None of the values below was calculated or measured; each is a machine-learned estimate of what the named method would yield. Some random noise has been added.

[ML-predicted r2SCAN] The segregation energy (energy change on moving the dopant from inside the semiconductor to its most stable interface site) for the P_Si substitutional defect at the plane of contact between Gd3Si5 and Si(110) (remark: an idealized interface) is -1.4 eV.
The interface segregation energy (lowest-energy interface site minus semiconductor bulk site) that ML-predicted r2SCAN assigns to the Ge_Si substitutional defect where ErBi meets Si(111) (remark: an idealized interface) is about -0.2 eV.
Entry for indium substituting for Si placed at the TaPt3-on-Si(110) interface (remark: an idealized interface): ML-predicted r2SCAN interfacial segregation energy = -1.9 eV.
The ML-predicted r2SCAN value of the segregation energy per dopant atom for arsenic occupying one Ge site located at the Ge(111)/YC2 boundary (remark: an idealized interface) is -1.5 eV.
The short answer is that the ML-predicted r2SCAN segregation energy (dopant energy at the best interface site minus that inside the semiconductor) for an interface between V3Pt (relaxed from COD 1538794) and Si(111) containing the boron interstitial (remark: an idealized interface) is -3.6 eV.
When an interstitial platinum atom at the Ni3Ge/Si(110) interface (remark: an idealized interface) is treated with ML-predicted r2SCAN, the energy of segregation (dopant at the optimal interface site minus dopant in the semiconductor) is -1.7 eV.
The ML-predicted r2SCAN data give the dopant segregation energy (positive if the dopant prefers the semiconductor interior to every interface site) for interstitial manganese at the Si(001) face beneath a layer of Hf5Ge3 (remark: an idealized interface) as -2.7 eV.
The dopant segregation energy (positive if the dopant prefers the semiconductor interior to every interface site) obtained with ML-predicted r2SCAN for an interstitial oxygen atom sitting between the Nb film and the SiGe(001) surface (remark: an idealized interface) is -0.70 eV.
The ML-predicted r2SCAN value of the segregation energy (final minus initial energy as the dopant leaves the semiconductor interior for the best interface site) for substitutional phosphorus at the SiGe(110) face beneath a layer of GdSi (remark: an idealized interface) is -1.03 eV.
ML-predicted r2SCAN | an interstitial zinc atom placed at the Ni3Sn4-on-Ge(110) interface (remark: an idealized interface) | segregation energy | about -2.2 eV
